Machine-learning estimates, not calculations

Formula	Symmetry	System	Method	Result
hexagonal La2O3	P-3m1	nearest-neighbour pair of an interstitial Co atom and the C_O substitutional defect	ML-predicted HSE06	binding energy (positive if they attract) (between neutral defects) 2 eV
germanium	-	Zr at a site normally held by Ge directly beside the As-on-Ge substitution	estimated HSE06	binding energy evaluated at the conduction band's bottom 0.33 eV
α-quartz SiO2	-	nearest-neighbour configuration of a single Sc atom replacing Si and an interstitial F atom	ML-HSE06	binding energy (positive if they attract) (between neutral defects) 1.67 eV
zinc-blende GaAs	-	zirconium atom occupying a gallium site paired with a chromium atom at an interstitial site	estimated HSE06	defect-pair binding energy for Zr_Ga(+1) + Cr_i(0) + e⁻ → Zr_Ga–Cr_i(0) 0.34 eV
Cu2O	Pn-3m	substitutional Hf on the Cu site with substitutional F on the O site as its nearest neighbour	surrogate HSE06	energy released by the reaction F_O(+1) + Hf_Cu(+1) → F_O–Hf_Cu(+2) -0.5 eV
monoclinic ZrO2	-	N_O substitutional defect as a nearest neighbour of W on the Zr sublattice	ML-estimated HSE06	defect-pair binding energy for N_O(+4) + W_Zr(+2) → N_O–W_Zr(+6) -1.2 eV
4H-SiC	-	F_i interstitial beside cadmium in place of one carbon atom	ML-predicted HSE06	binding energy of the pair in charge state -2 0.49 eV
In0.5Ga0.5As, with In and Ga in alternate (001) planes (the real alloy is mostly random)	-	nearest-neighbor pair of a Sn_Ga substitution and rhenium in place of one gallium atom	ML-HSE06	complex binding energy, Re_Ga(0) + Sn_Ga(+1) → Re_Ga–Sn_Ga(+1) 0.04 eV
diamond	-	B substituting for C next to an extra, interstitial H atom	estimated HSE06	defect-pair binding energy for B_C(-1) + H_i(0) → B_C–H_i(-1) -0.21 eV
h-BN	P63/mmc	Hf_B-V_N pair	estimated HSE06	charge-conserving binding energy for Hf_B(-1) + v_N(-1) → Hf_B–v_N(-2) 3.7 eV
InGaZnO4	P2/m	single Ba atom replacing In adjacent to a vacancy left by a missing Zn atom, an ordered alloy	estimated HSE06	pair binding energy for a Fermi level at the valence band's top 0.1 eV
alpha-Al2O3	R-3c	Cl on O's site next to interstitial Cu	surrogate HSE06	E_B (neutral) 2.62 eV
diamond cubic Si	Fd-3m	extra Ni atom between lattice sites paired with the V_Si defect at nearest-neighbour distance	surrogate HSE06	binding energy with the Fermi level at the conduction band's bottom 1.5 eV
zinc-blende ZnS	-	Nb at a Zn site beside Hf in place of one Zn atom	surrogate HSE06	binding energy of the complex formed via Hf_Zn(+1) + Nb_Zn(0) → Hf_Zn–Nb_Zn(+1) 0.69 eV
wurtzite ZnO	-	nearest-neighbour pair of La on the Zn sublattice and F on the O sublattice	ML-HSE06	binding energy (Fermi level at mid-gap) -0.45 eV
beta-Ga2O3	C2/m	Y-on-Ga substitution directly beside Hf on the Ga sublattice	estimated HSE06	binding energy (Fermi level at mid-gap) 0.07 eV